Surrogate-model predictions

R32 Ni3S2(10-11) on P4/mmm TaRu(101) / ML-estimated r2SCAN+rVV10 / work of separation 3.06 J/m^2
tetragonal CuAl2(110) covered by trigonal PtSe2(0001) / ML-estimated r2SCAN+rVV10 / work of separation 0.76 J/m^2
Ru(0001)/TiO2(100) (rutile type) stack / ML-estimated r2SCAN+rVV10 (remark: this method failed a lab check: a work of adhesion's change between two substrates) / work of separation 1.32 J/m^2
orthorhombic BaCu2S2(001) covered by tetragonal WSi2(001) / ML-estimated r2SCAN+rVV10 (remark: this method failed a lab check: work of separation) / work of separation 2.3 J/m^2
hexagonal CdSe(10-10) covered by hexagonal CaAgP(10-10) / ML-estimated r2SCAN+rVV10 / work of separation 1.37 J/m^2
tetragonal Ti3Ge(110) covered by cubic TiRu(110) / ML-estimated r2SCAN+rVV10 / work of separation 3.76 J/m^2
P6/mmm MgB2(0001) on Fm-3m Co2MnSi(111) / ML-estimated r2SCAN+rVV10 / work of separation 4.87 J/m^2
cubic RbI(100) covered by tetragonal Hf3Ge(100) / ML-estimated r2SCAN+rVV10 (remark: this method failed a lab check: work of separation) / work of separation 0.63 J/m^2